Estimates, from a fitted model

# ML-estimated Poisson's ratio ν; ML-estimated formation enthalpy [eV/atom]
SrH4WO6, 0.31 -1.86
Ba0.42Ni4Sb9.07Sn2.93, 0.27 -0.26
K0.94La0.06, 0.35 0.01
EuGd4Al8, 0.20 -0.52
Pd0.25Pt0.75, 0.38 -0.01
Ti3Si0.4Ge0.6C2, 0.20 -0.90
TcF4, 0.26 -2.28
cubic LuSn2 (Fd-3m, #227), 0.26 -0.56
YAg0.75Cu0.25, 0.31 -0.26
Mg3Re2Rh11, 0.31 -0.24
tetragonal BaSiAg2S4 (I-42m, #121), 0.34 -1.06
Cl3N, 0.26 0.09
TiO0.0495C0.2805N0.58, 0.21 -1.63
F2, 0.27 -0.22
Al0.8Co6.12Fe0.2W0.88, 0.28 -0.11
TiZnSb2Pd2, 0.33 -0.60
Ce3TiO8, 0.33 -3.65
Er2BaGa2O7, 0.28 -3.16
V1.75P0.25O5, 0.29 -2.35
Li3P0.8As0.2O4, 0.25 -2.61
CrF6, 0.25 -2.03
Ni3IrB2, 0.33 -0.29
La2LuNbO9Pt, 0.31 -2.99
As0.8P0.2, 0.25 0.00